Estimates from a network trained on simulations for real and hypothetical materials (not simulated directly).

Compound & Symmetry & Functional & G-modulus [GPa] \\
\hline
IrBaAs$_2$ & P2$_1$/m & ML-r2SCAN meta-GGA & 39.0 \\